A fitted model's guesses for real and hypothetical materials

When orthorhombic Al3Ru2NiTiHf2 (space group No. 38) is calculated with ML-DFT-r2SCAN, the ε_2^inter(0.5 eV) is 50.